Machine-learning estimates, not calculations

According to estimated r2SCAN+rVV10, V$_{3}$Sn(100) with a Co$_{2}$FeAl(111) overlayer has an ideal work of separation of 4.98 J/m².